Approximate values from a learned model for materials that may not exist (not first-principles results).

La2Pt2In (space group Cmmm) / ML-r²SCAN / reflectance (550 nm) 45.0 %